Rough figures, taken from calculations and perturbed at random

## HfSiO4 in I41/amd, vacancy of Si next to interstitial H
approximate hybrid DFT (HSE06) results
remark: the host may rearrange around v_Si–H_i(0); v_Si(0) can rearrange into a lower defect; v_Si can rearrange into a lower defect
E_bind for neutral pair from neutral constituents (energy released on pairing): 6.39 eV

## HfZrO4 (HZO) in #7, hydrogen in an interstitial position neighboring carbon substituting for oxygen (H_i–C_O), ordered alloy structure
approximate hybrid DFT (HSE06) results
E_bind for C_O²⁺ + H_i⁺ → (C_O-H_i)³⁺ (energy released on pairing): 0.45 eV

## diamond cubic silicon in #227, selenium on a lattice site neighboring sulfur on a lattice site (Se_Si–S_Si)
approximate hybrid DFT (HSE06) results
E_bind for S_Si⁰ + Se_Si⁰ → (S_Si-Se_Si)⁰ (energy released on pairing): 2.33 eV

## corundum (alumina), zirconium substituting for aluminum neighboring zinc substituting for aluminum (Zr_Al–Zn_Al)
approximate hybrid DFT (HSE06) results
remark: Zn_Al–Zr_Al(-3) has rearranged away from the named sites; some electrons of Zn_Al–Zr_Al(-3) may be the host's own
E_bind for Fermi level at the conduction band minimum (energy released on pairing): -0.02 eV